Surrogate-model predictions

## cubic LaZn(100)/hexagonal Pm(0001) interface
ML-estimated r2SCAN+rVV10 results
interface separation energy: 2.23 J m-2

## monoclinic NbAs₂(20-1)/rhombohedral RbHoO₂(10-11) interface
ML-estimated r2SCAN+rVV10 results
remark: this method failed a lab check: work of separation
interface separation energy: 0.72 J m-2

## rhombohedral MgTiO₃(0001)/tetragonal Ba₂TiSi₂O₈(100) interface
ML-estimated r2SCAN+rVV10 results
interface separation energy: 1.15 J m-2

## I4/mcm Mo2B(101) on Fd-3m Lu2Ti2O7(100)
ML-estimated r2SCAN+rVV10 results
remark: this method failed a lab check: work of separation
interface separation energy: 1.65 J m-2

## I4/mcm Cr5B3(101) on I41/amd SrCu2O2(101)
ML-estimated r2SCAN+rVV10 results
remark: this method failed a lab check: work of separation
interface separation energy: 2.54 J m-2

## bcc Nb(110)/γ-Li₃PO₄(110) interface
ML-estimated r2SCAN+rVV10 results
remark: this method failed a lab check: work of separation
interface separation energy: 0.81 J m-2

## Cmcm CaAg(001) on P63/mmc LiO(0001)
ML-estimated r2SCAN+rVV10 results
remark: this method failed a lab check: work of separation
interface separation energy: 3.7 J m-2

## cubic NaCl(110)/cubic Cu₃NbSe₄(110) interface
ML-estimated r2SCAN+rVV10 results
interface separation energy: 0.6 J m-2

## monoclinic Nb₆C₅(021)/α-Mg₃Sb₂(10-11) interface
ML-estimated r2SCAN+rVV10 results
remark: this method failed a lab check: work of separation
interface separation energy: 1.81 J m-2

## monoclinic CuAl(11-2)/orthorhombic RuSb₂(010) interface
ML-estimated r2SCAN+rVV10 results
remark: this method failed a lab check: work of separation
interface separation energy: 1.64 J m-2

## orthorhombic Y₄C₅(110)/scheelite-type SrZnF₄(112) interface
ML-estimated r2SCAN+rVV10 results
remark: this method failed a lab check: work of separation
interface separation energy: 1.68 J m-2

## cubic LaRh₂(110)/tetragonal BaSrTi₂O₆(100) [perovskite (110)] interface
ML-estimated r2SCAN+rVV10 results
remark: this method failed a lab check: work of separation
interface separation energy: 1.87 J m-2

## hexagonal Nb₂GaC(0001)/scheelite CaWO₄(001) interface
ML-estimated r2SCAN+rVV10 results
remark: this method failed a lab check: work of separation
interface separation energy: 2.21 J m-2

## tetragonal Hf₃Te₂(001)/α-CdP₂(010) interface
ML-estimated r2SCAN+rVV10 results
remark: this method failed a lab check: work of separation
interface separation energy: 0.34 J m-2

## Fd-3m MgRh2O4(100) on P4/nmm AgLaOS(001)
ML-estimated r2SCAN+rVV10 results
interface separation energy: 2.11 J m-2

## Cmcm TiSi2(021) on R-3m RbTmS2(10-14)
ML-estimated r2SCAN+rVV10 results
remark: this method failed a lab check: work of separation
interface separation energy: 0.74 J m-2

## hexagonal WC(10-10)/cubic GeTe(110) interface
ML-estimated r2SCAN+rVV10 results
remark: this method failed a lab check: work of separation
interface separation energy: 1.33 J m-2

## P63/mcm Sc5Ge3(0001) on C2/m Ni3Sn4(20-1)
ML-estimated r2SCAN+rVV10 results
interface separation energy: 2.57 J m-2

## cubic FeRh(110)/tetragonal YSi₂(001) interface
ML-estimated r2SCAN+rVV10 results
interface separation energy: 3.12 J m-2

## NaCl-type HoN(100)/orthorhombic Cs₂S₃(010) interface
ML-estimated r2SCAN+rVV10 results
interface separation energy: 0.4 J m-2

## rhombohedral LaAlO₃(11-20)/perovskite CaSnO₃(100) interface
ML-estimated r2SCAN+rVV10 results
interface separation energy: 3.74 J m-2

## tetragonal Sn(100)/hexagonal K₃Sb(10-11) interface
ML-estimated r2SCAN+rVV10 results
remark: this method failed a lab check: work of separation
interface separation energy: 0.63 J m-2

## V(110) bonded to BaO(110)
ML-estimated r2SCAN+rVV10 results
remark: this method failed a lab check: a work of adhesion's change between two substrates
work of interfacial separation per unit area: 1.84 J m-2

## cubic PdCu₃(100)/rhombohedral Ga₂O₃(01-12) interface
ML-estimated r2SCAN+rVV10 results
remark: this method failed a lab check: work of separation
interface separation energy: 1.68 J m-2